ML estimates for possibly hypothetical materials (not first-principles results).

compound & functional & remark & separation work [J/m2] \\
\hline
Sr (111)/NaCl (001) & ML-r2SCAN+rVV10 & this method failed a lab check & 0.23 \\
Ir (111)/MgGa2O4 (001) & ML-r2SCAN+rVV10 & this method failed a lab check & 1.03 \\
TiN(001) on N-ended MoN(11−20) (δ-MoN structure) & ML-r2SCAN+rVV10 & this method failed a lab check & 1.53 \\
Sb(0001) on Ti-ended Ti5Si3(0001) (Mn5Si3 structure) & ML-r2SCAN+rVV10 & this method failed a lab check & 1.94 \\
W (110)/Ta-terminated tungsten carbide-type TaN (10−12) & ML-r2SCAN+rVV10 & this method failed a lab check & 4.79 \\
Pb (111)/B-terminated Ta2B (001) & ML-r2SCAN+rVV10 & this method failed a lab check & 1.75 \\
Au(111) on Nb2O5(111) (B-type pentoxide structure) & ML-r2SCAN+rVV10 & this method failed a lab check & 0.55 \\
Re (0001)/SrO (001) & ML-r2SCAN+rVV10 & this method failed a lab check & 1.00 \\
Zr (0001)/S-terminated Ti2SC (0001) & ML-r2SCAN+rVV10 & this method failed a lab check & 3.71 \\
La (001)/ZrN (001) & ML-r2SCAN+rVV10 & this method failed a lab check & 1.84 \\
CuPd (110)/Sr-terminated SrSnO3 (010) & ML-r2SCAN+rVV10 & this method failed a lab check & 0.99 \\
Ir (001)/B-terminated HfB2 (0001) & ML-r2SCAN+rVV10 & this method failed a lab check & 5.67 \\